Machine-learning estimates for real and hypothetical materials (not first-principles results)

According to ML-r2SCAN with HSE06 band edges, boron replacing carbon in LiCa2C3H (P4/mbm) (defect formation energy minimized over growth conditions) (remark: further charges may be stable) has an energy of defect formation with the Fermi level at the gap centre of 0.31 eV.
At the ML-r²SCAN level, Fe1 Pd5 Rh2 (I4/mmm) shows a shear modulus of 77 GPa.
At the ML-r²SCAN level, Fe3Si4B2O16 (P1) shows an effective mass of electrons of 33 mₑ.
At the ML-r²SCAN level, the Pb_Hf + Hf_Pb antisite pair in C13 Cu2 Hf6 Pb3 (Pcca) (charge: 0) shows a formation energy of a pair of neighbouring anti-site defects of 3.64 eV.
At the ML-r²SCAN level, Ca2 Cr1 H6 (Fm-3m) shows a shear modulus of 32.0 GPa.
At the ML-HSE06 + SOC level, the Hg0.3125Mg0.6875Se0.1875Te0.8125/Zn0.3125Cd0.6875Te heterojunction, (110) orientation, at the in-plane lattice constant of CdTe (remark: this method failed a lab check) shows a band offset VBM(Hg0.3125Mg0.6875Se0.1875Te0.8125) − VBM(Zn0.3125Cd0.6875Te) of -0.34 eV.
At the ML-RPBE level, the (111) surface of Rh3O2 (Cmcm) shows an energy of adsorption of OOH (GGA-RPBE) of 3.45 eV.
At the ML-r²SCAN level, Al4 S22 Sn1 Zn15 (P-31m) shows an optical dielectric constant calculated with r2SCAN of 5.65.
According to ML-r²SCAN, W4 Zn3 (P1) has an enthalpy of formation of 0.06 eV atom⁻¹.
At the ML-r²SCAN level, the (13-1) surface plane of Co1 Ge2 O3 (C2/m) shows a r2SCAN-calculated adsorption energy E_ads for NH3 of -0.83 eV.
According to ML-r2SCAN+rVV10, AlGa2AgTe2Se2 (P3) has an average LTC at 300 K excluding isotope scattering, from r2SCAN Boltzmann transport calculations of 2.34 W/(m·K).
According to ML-r2SCAN+U, La4 Mg4 Mn1 Nb4 Ni3 O24 (R3) (remark: without LO-TO splitting) has an ω_max(Γ) of 784 cm-1.
At the ML-r²SCAN level, the (0001) surface plane of Ni5 V1 (P-62m) shows a hydrogen adsorption energy calculated with the r²SCAN functional of -0.86 eV.
At the ML-LDA level, the (20-1) surface of Ca3PtGa3 (C2/m) shows an E_vac − EF of 2.82 eV.
At the ML-r2SCAN+U level, Mg5 Ni2 O8 Pd1 (P4/mmm) shows an enthalpy of formation of -2.24 eV atom⁻¹.
At the ML-HSE06 + SOC level, the In0.5625Ga0.4375As0.0625Sb0.9375/Al0.5Ga0.5Sb heterojunction, (110) orientation, at the in-plane lattice constant of In0.1875Ga0.8125Sb (remark: this method failed a lab check) shows a band offset CBM(Al0.5Ga0.5Sb) − CBM(In0.5625Ga0.4375As0.0625Sb0.9375) of 0.53 eV.
According to ML-r²SCAN, a neutral cobalt vacancy in Co1 Ge1 Mg1 O4 (Pnma) (Co-rich) has a ΔEf of 3.88 eV.
At the ML-r²SCAN level, C2 K1 O2 Ti3 (R-3m) (remark: without LO-TO splitting) shows an ω_max(Γ) of 734 cm-1.
According to ML-r²SCAN, a neutral indium vacancy in Au2 In1 Rh1 (Fm-3m) (In-rich) has a ΔEf of 1.36 eV.
At the ML-r²SCAN level, a neutral In vacancy in Ba6Pt2In (C2/m) (In-rich) shows a ΔEf of 0.97 eV.
According to ML-r2SCAN+rVV10, Au(001) on LaOBr(001) (matlockite structure) (remark: this method failed a lab check) has a work of separation of 0.40 J/m^2.
At the ML-r2SCAN with HSE06 band edges level, rhenium replacing tungsten in rocksaline MgWN2 (remark: further charges may be stable) shows a (1+/0) CTL above the VBM of 1.17 eV.
At the ML-HSE06 + SOC level, the Zn0.375Cd0.625Se/In0.1875Al0.6875Ga0.125As heterojunction, (001) orientation, at the in-plane lattice constant of GaAs (remark: this method failed a lab check) shows a band offset CBM(In0.1875Al0.6875Ga0.125As) − CBM(Zn0.375Cd0.625Se) of 0.78 eV.
According to ML-r²SCAN, ScIn3 on CdSe(0001) has a specific interfacial energy of -0.50 J/m^2.